Ru2GaAlGe [I4mm] by ML-r2SCAN → plasma frequency 3.0 eV